Machine-learning estimates, not calculations

- Mo5Ge3(101)/BaF2(110) junction: surrogate r2SCAN+rVV10 (remark: this method failed a lab check: work of separation) work of separation 0.8 J/m²
- RuSb2(010)/BiCuS2(001) junction: surrogate r2SCAN+rVV10 work of separation 0.44 J/m²
- Al(111)/YCu5(10-10) junction: surrogate r2SCAN+rVV10 work of separation 2.44 J/m²
- I4/mcm CuAl2(110) on P63/mmc Ta4AlC3(0001): surrogate r2SCAN+rVV10 work of separation 3.85 J/m²
- PrB6(111)/Ta2Si(112) junction: surrogate r2SCAN+rVV10 work of separation 3.33 J/m²
- TiAlN2(001) [rock salt (100)]/AgIn5Se8(001) junction: surrogate r2SCAN+rVV10 (remark: this method failed a lab check: work of separation) work of separation 1.17 J/m²
- TaAs(103)/Ag3AsS3(11-20) junction: surrogate r2SCAN+rVV10 (remark: this method failed a lab check: work of separation) work of separation 0.98 J/m²
- Fm-3m CdO(100) on P63/mmc BaNiO3(11-20): surrogate r2SCAN+rVV10 work of separation 0.99 J/m²
- Ni3Se2(01-12)/PbSe(110) junction: surrogate r2SCAN+rVV10 (remark: this method failed a lab check: work of separation) work of separation 0.78 J/m²
- I4/mmm ZrH2(101) on I4/mmm Pt2Si(100): surrogate r2SCAN+rVV10 work of separation 2.53 J/m²
- SrO(100)/Pr2O2S(0001) junction: surrogate r2SCAN+rVV10 work of separation 0.7 J/m²
- Gd2BiO2(001)/LiOH(001) junction: surrogate r2SCAN+rVV10 (remark: this method failed a lab check: work of separation) work of separation 0.96 J/m²
- Fd-3m YPt2(111) on R-3m PtCoO2(0001): surrogate r2SCAN+rVV10 work of separation 5.34 J/m²
- P63/mmc Co(10-11) on R-3m PtTe(0001): surrogate r2SCAN+rVV10 work of separation 1.87 J/m²
- cubic TaN(100)/PbCl2(100) junction: surrogate r2SCAN+rVV10 (remark: this method failed a lab check: work of separation) work of separation 1.34 J/m²
- C2/c BiVO4(010) on Fd-3m ZnAl2S4(100): surrogate r2SCAN+rVV10 work of separation 0.8 J/m²
- Zn(10-10)/ZnAs(100) junction: surrogate r2SCAN+rVV10 (remark: this method failed a lab check: work of separation) work of separation 0.83 J/m²
- NiSb(10-10)/KZnF3(100) junction: surrogate r2SCAN+rVV10 (remark: this method failed a lab check: work of separation) work of separation 0.35 J/m²
- NiMnSb(110)/Cs2PtCl6(110) junction: surrogate r2SCAN+rVV10 (remark: this method failed a lab check: work of separation) work of separation 0.91 J/m²
- Au(110)/LaRh2(110) junction: surrogate r2SCAN+rVV10 work of separation 3.11 J/m²
- P63/mmc MoTe2(0001) on I-42m Cu2ZnSiTe4(001): surrogate r2SCAN+rVV10 work of separation 0.36 J/m²
- HfMo2(100)/Tb(0001) junction: surrogate r2SCAN+rVV10 work of separation 3.78 J/m²
- ZrTe5(010)/Ta2GaC(0001) junction: surrogate r2SCAN+rVV10 work of separation 1.94 J/m²
- ScGe(010)/Pt2Si3(0001) junction: surrogate r2SCAN+rVV10 work of separation 2.51 J/m²
- AgCoO2(10-10)/ZnGa2O4(100) junction: surrogate r2SCAN+rVV10 work of separation 1.12 J/m²
- Na3Sb(10-10)/hexagonal MoS2(0001) junction: surrogate r2SCAN+rVV10 work of separation 0.38 J/m²
- NbTe4(110)/Ta5B6(010) junction: surrogate r2SCAN+rVV10 work of separation 1.77 J/m²
- NiAl(110)/SrY2O4(001) junction: surrogate r2SCAN+rVV10 (remark: this method failed a lab check: work of separation) work of separation 1.31 J/m²
- ZrB12(100)/HfO2(010) [Pbca] junction: surrogate r2SCAN+rVV10 (remark: this method failed a lab check: work of separation) work of separation 2.76 J/m²
- CaMg2As2(0001)/hexagonal Si3N4(0001) junction: surrogate r2SCAN+rVV10 work of separation 2.41 J/m²
- Cu3Ge(100)/Sb(0001) junction: surrogate r2SCAN+rVV10 work of separation 0.87 J/m²
- ScB2(10-11)/Si(110) junction: surrogate r2SCAN+rVV10 (remark: this method failed a lab check: work of separation) work of separation 2.67 J/m²